Estimates, from a fitted model

Table. ML-estimated highest optical phonon frequency [meV].
Cs3FO is 34.5
RbBaAlH₆ is 188
Mn₇Fe₃B₂H₂₆ is 295
CsH₂F₃ is 229
LaTeBr is 21.6
H6NCl3 is 338
chromium arsenate (CrAsO₄) is 117
RhInGe is 30.6
Mn₀.₄Fe₀.₆CO₃ (space group R-3c, No. 167) is 178
CuH4Ba2(BrO2)2 is 342
KV₂F₅ is 63.7
SnSe₃O is 73.1
LiDy₂GaH₁₀ is 210
Se2WO6 is 119
Ba₂PF is 31.3
Y₂GaCoO₆ is 85.6
RbZrBeF₇ is 110
Al4CuO10 is 109
chalcopyrite BeSnP₂ is 73.5
SrFe₂P₂O₈ is 146
LaNd₃Ga₄O₁₂ is 86.7
Li₀.₇₅K₀.₂₅CoO₂.₀₅₈ is 80.9
Mn₀.₃₉Fe₀.₆₁SiO₃ (space group R-3c, No. 167) is 131
GaSiS3 is 74.2